Ba₂YV₃O₁₁ (#14) | ML-r²SCAN shifted to the HSE06 gap | Abbe number: 29.3
Ca3SnI2 (P1) | ML-r²SCAN+rVV10 shifted to the HSE06 gap | Abbe number: 6.3
B9H12O4 (P-1) | ML-r²SCAN+rVV10 shifted to the HSE06 gap | Abbe number: 39.3
SrSbF₇ (#2) | ML-r²SCAN shifted to the HSE06 gap | Abbe number: 84